These calculated values have been blurred a little, so none is exact.

With approximate hybrid DFT (HSE06), the binding energy E_b (neutral pair from neutral constituents, positive means attraction) for the vacancy-gallium pair (VO–GaZr) in monoclinic ZrO2 (P2_1/c) is about 3.6 eV.
Property: binding energy E_b (neutral pair from neutral constituents, positive means attraction); system: the vacancy-fluorine pair (VO–FO) in cubic Sc2O3; approximate hybrid DFT (HSE06) value: 0.20 eV.
Method: approximate hybrid DFT (HSE06); property: binding energy E_b (neutral pair from neutral constituents, positive means attraction); structure: C on As's site next to Si on In's site in CuAu-I ordered InGaAs2 (P-4m2, an ordered alloy) (remark: C_As–Si_In(0) can rearrange into a lower defect); value: about 1.24 eV.
For the cadmium-cadmium pair (CdGa–CdGa) in GaP, we find the approximate hybrid DFT (HSE06) binding energy E_b (neutral pair from neutral constituents, positive means attraction) to be -0.05 eV.
The binding energy E_b (neutral pair from neutral constituents, positive means attraction) obtained with approximate hybrid DFT (HSE06) for the calcium-carbon pair (CaGa–CN) in GaN is 0.61 eV.
